At the ML-r2SCAN+rVV10 level, Re(0001) on top of CeO2(110) (fluorite type) (remark: this method failed a lab check) shows a work of separation of 1.93 J m-2.
According to ML-HSE06+SOC, an InAs/AlxGa1−xSb (x = 0.75) heterostructure on InP(001) (remark: this method failed a lab check) has a valence-band offset (InAs minus Al0.75Ga0.25Sb) of -0.42 eV.